Task: estimate the ML-r2SCAN+rVV10 result for Pt₂Si (101) covered by SbI₃ (0001), lattice match 3 (remark: this method failed a lab check).
Answer: interfacial work of separation 0.58 J/m2

Task: estimate the ML-r2SCAN+rVV10 result for BeTe (110) covered by Zr₃Al₃C₅ (0001) (remark: this method failed a lab check).
Answer: interfacial work of separation 1.16 J/m2

Q: What does ML-r2SCAN+rVV10 give for cubic ZnS (110) covered by HfN (100) (remark: this method failed a lab check)?
A: The interfacial work of separation is 1.21 J/m2.

Q: What does ML-r2SCAN+rVV10 give for Ru₂Si (001) covered by Hf (0001) (remark: this method failed a lab check)?
A: The interfacial work of separation is 5.03 J/m2.

Q: What does ML-r2SCAN+rVV10 give for Lu₂O₃ (110) covered by InAs (110) (remark: this method failed a lab check)?
A: The interfacial work of separation is 0.60 J/m2.

Q: What does ML-r2SCAN+rVV10 give for AlAs (110) covered by HfTe₅ (021) (remark: this method failed a lab check)?
A: The interfacial work of separation is 0.31 J/m2.

Task: estimate the ML-r2SCAN+rVV10 result for P63/mmc InSe(0001) on C2/c LiTa3O8(010) (remark: this method failed a lab check).
Answer: interfacial work of separation 0.27 J/m2

Q: What does ML-r2SCAN+rVV10 give for ZnPtF₆ (01-12) covered by CuGaSe₂ (101) (remark: this method failed a lab check)?
A: The interfacial work of separation is 0.49 J/m2.